Approximate values from a learned model for possibly hypothetical materials (not simulated directly)

tetragonal magnesium silicide MgSi₂ in #139, (110) slab by ML-RPBE → adsorption energy of O by RPBE -1.04 eV
Nb3Re3Co2B in P-62m, (30-31) surface by ML-r²SCAN → surface energy 3.11 J/m2
amorphous SiO₂/HfO₂ stack with an oxide layer whose cations are 75% titanium and 25% niobium by ML-r²SCAN (remark: a learned potential made the glass; this method failed a lab check; the HfO2 is largely crystalline) → threshold shift -0.121 V
monoclinic Be4 Fe8 Ir16 Pt8 Zr3 in #10 by ML-r²SCAN → plasma frequency 2.76 eV
monoclinic Ge1 S1 Se1 in #14, H interstitial, in the growth that favours it most by ML-r2SCAN+rVV10 with HSE06 band edges (remark: further charges may be stable) → formation energy with Fermi level in mid gap 1.37 eV
triclinic B2 C1 Gd1 Ni2 in #1 by ML-r²SCAN → bulk modulus 183 GPa
orthorhombic Cl2 F1 Sc1 in #71 by ML-vdW-DF-cx → predicted band gap 3.35 eV
Al2CO in I-42d, interstitial O by ML-r2SCAN with HSE06 band edges (remark: further charges may be stable) → transition level above valence band (0/-1) 1.87 eV